Ca2N/1L InSe by ML-r²SCAN+rVV10 => unrelaxed W_sep 2.4 J/m2
RhAg12Cd3Zn12Sr2K [Pmmm, #47] by ML-DFT-r2SCAN => Drude plasma energy ħΩ_p 5.0 eV
Cu2AlScCa2F12 [P21/c, #14] by ML-DFT-r2SCAN => modulus of rigidity 23 GPa
B33C16Co51 glass by ML-DFT-r2SCAN (remark: a learned potential made the glass) => material density 7.2 g/cm3
Mo(110)/1L MoSe2 by ML-r²SCAN+rVV10 with HSE06 band edges (remark: this method failed a lab check) => electron Schottky barrier 0.8 eV
AlN(10-10) contacted by TiB by ML-r²SCAN with HSE06 band edges (remark: this method failed a lab check) => electron Schottky barrier 2.4 eV
Pd5Mg4Y [P4/mmm, #123] by ML-DFT-r2SCAN => bulk modulus B0 98 GPa
Cs4Te2O3S [Pm-3m], (110) surface by ML-r²SCAN+rVV10 => surface energy σ 0.3 J/m2
Zn0.5625Mg0.4375S0.375Te0.625/Ga0.5625Al0.4375Sb interface, pseudomorphic on GaSb(001) by ML-HSE06 with spin–orbit coupling (remark: this method failed a lab check) => band offset CBM(Al0.4375Ga0.5625Sb) − CBM(Zn0.5625Mg0.4375S0.375Te0.625) 0.1 eV
a-Al2O3 with a crystalline Ti3Au overlayer by ML-DFT-r2SCAN (remark: a learned potential made the glass) => rigid work of separation 3.6 J/m2
amorphous Ge30Ga13Se57 by ML-r²SCAN+rVV10 (remark: a learned potential made the glass) => energy of formation -0.3 eV/atom
HfPt3 on SiGe(110) by ML-r²SCAN with HSE06 band edges (remark: this method failed a lab check) => electron Schottky barrier 0.7 eV